Ca2 Cs1 Hf1 Nb2 O10 Rb1 in No. 4 (for T = 300 K) was studied in ML-r2SCAN, where its lattice thermal conductivity of a polycrystal with 100 nm grains equals 1.81 W/(m K).

Cu6 S8 Sn1 W1 in No. 216 (for T = 300 K) was studied in ML-r2SCAN, where its lattice thermal conductivity of a polycrystal with 100 nm grains equals 2.78 W/(m K).

Cl6 Cs1 Mn4 N1 in No. 216 (for T = 300 K) was studied in ML-r2SCAN+U, where its lattice thermal conductivity of a polycrystal with 100 nm grains equals 0.66 W/(m K).

Cr1 O6 Y3 in No. 148 (for T = 300 K) was studied in ML-r2SCAN+U, where its lattice thermal conductivity of a polycrystal with 100 nm grains equals 6.6 W/(m K).

Within ML-r2SCAN, sodium scandium diphosphate in No. 4 (for T = 300 K) is found to have a lattice thermal conductivity of a polycrystal with 100 nm grains of 1.34 W/(m K).

O6 Sn1 Sr1 Te1 in No. 149 (for T = 300 K) was studied in ML-r2SCAN, where its lattice thermal conductivity of a polycrystal with 100 nm grains equals 5.4 W/(m K).

Within ML-r2SCAN, K3 Li1 O4 Ru1 in No. 15 (for T = 300 K) is found to have a lattice thermal conductivity of a polycrystal with 100 nm grains of 1.46 W/(m K).

Within ML-r2SCAN+rVV10, B2 Ga1 Li3 O6 in No. 2 (for T = 300 K) is found to have a lattice thermal conductivity of a polycrystal with 100 nm grains of 3.66 W/(m K).

Ag2CaMnO4 in P2/m (at 300 K) was studied in ML-r2SCAN+U, where its lattice thermal conductivity of a polycrystal with 100 nm grains equals 9.0 W/(m K).

BaAl2GeSe6 in P1 (at 300 K) was studied in ML-r2SCAN, where its lattice thermal conductivity of a polycrystal with 100 nm grains equals 0.59 W/(m K).

O14 Sc1 Ta5 in No. 5 (for T = 300 K) was studied in ML-r2SCAN, where its lattice thermal conductivity of a polycrystal with 100 nm grains equals 2.33 W/(m K).

B1 S3 Y1 in No. 33 (for T = 300 K) was studied in ML-r2SCAN, where its lattice thermal conductivity of a polycrystal with 100 nm grains equals 1.52 W/(m K).

CuGaGeTe4 in I-4 (at 300 K) was studied in ML-r2SCAN+rVV10, where its lattice thermal conductivity of a polycrystal with 100 nm grains equals 2.85 W/(m K).

Within ML-r2SCAN+rVV10, Cs1 Li2 Sb1 in No. 225 (for T = 300 K) is found to have a lattice thermal conductivity of a polycrystal with 100 nm grains of 1.66 W/(m K).

Within ML-r2SCAN, CBBF in No. 155 (for T = 300 K) is found to have a lattice thermal conductivity of a polycrystal with 100 nm grains of 3.43 W/(m K).

Within ML-r2SCAN+U+rVV10, Mg1 Mn4 O16 Zn1 in No. 3 (for T = 300 K) is found to have a lattice thermal conductivity of a polycrystal with 100 nm grains of 1.09 W/(m K).

Within ML-r2SCAN+rVV10, B1 C2 S3 in No. 23 (for T = 300 K) is found to have a lattice thermal conductivity of a polycrystal with 100 nm grains of 7.3 W/(m K).

Within ML-r2SCAN+U+rVV10, Au1 Mg5 O12 in No. 12 (for T = 300 K) is found to have a lattice thermal conductivity of a polycrystal with 100 nm grains of 10.0 W/(m K).

Mg1 Mn3 S4 in No. 115 (for T = 300 K) was studied in ML-r2SCAN+rVV10, where its lattice thermal conductivity of a polycrystal with 100 nm grains equals 6.4 W/(m K).

Within ML-r2SCAN, Ir1 Li1 Na3 O4 in No. 15 (for T = 300 K) is found to have a lattice thermal conductivity of a polycrystal with 100 nm grains of 2.48 W/(m K).

I1 O2 Ta1 in No. 63 (for T = 300 K) was studied in ML-r2SCAN+rVV10, where its lattice thermal conductivity of a polycrystal with 100 nm grains equals 8.8 W/(m K).

Within ML-r2SCAN, Ba1 Cd1 O4 Zn2 in No. 121 (for T = 300 K) is found to have a lattice thermal conductivity of a polycrystal with 100 nm grains of 2.94 W/(m K).

Within ML-r2SCAN+U, F6 Mg1 Ni1 Sr1 in No. 2 (for T = 300 K) is found to have a lattice thermal conductivity of a polycrystal with 100 nm grains of 2.54 W/(m K).

Within ML-r2SCAN, YSbO4 in P4/nbm (at 300 K) is found to have a lattice thermal conductivity of a polycrystal with 100 nm grains of 4.30 W/(m K).

Within ML-r2SCAN, Th2N2Te in Pbca (at 300 K) is found to have a lattice thermal conductivity of a polycrystal with 100 nm grains of 5.2 W/(m K).

Within ML-r2SCAN, F6 Pb1 Sr1 in No. 148 (for T = 300 K) is found to have a lattice thermal conductivity of a polycrystal with 100 nm grains of 0.89 W/(m K).

Within ML-r2SCAN, Hf2 In6 S12 Se6 Sr2 Zn3 in No. 63 (for T = 300 K) is found to have a lattice thermal conductivity of a polycrystal with 100 nm grains of 0.85 W/(m K).

Ca3 Mg2 O7 Si1 in No. 4 (for T = 300 K) was studied in ML-r2SCAN, where its lattice thermal conductivity of a polycrystal with 100 nm grains equals 1.74 W/(m K).

Cs1 Er1 Se3 Sr1 in No. 11 (for T = 300 K) was studied in ML-r2SCAN+rVV10, where its lattice thermal conductivity of a polycrystal with 100 nm grains equals 1.30 W/(m K).

Na1 Nd1 S2 in No. 166 (for T = 300 K) was studied in ML-r2SCAN+rVV10, where its lattice thermal conductivity of a polycrystal with 100 nm grains equals 2.58 W/(m K).

Within ML-r2SCAN, TaCoGe in P42/m (at 300 K) is found to have a lattice thermal conductivity of a polycrystal with 100 nm grains of 8.7 W/(m K).

SrCrO2 in Cmcm (at 300 K) was studied in ML-r2SCAN, where its lattice thermal conductivity of a polycrystal with 100 nm grains equals 5.5 W/(m K).